Task: estimate the ML-r2SCAN+rVV10 result for HfMn2GeSe6 (space group Pnma, #62).
Answer: μ_0M_s 0.005 T

Task: estimate the ML-r2SCAN with HSE06 band edges result for the H_i defect in ScInO3 (space group R-3, #148) (under the most favorable growth conditions for the defect) (remark: further charges may be stable).
Answer: formation energy (charge +1, Fermi level at VBM) -1.90 eV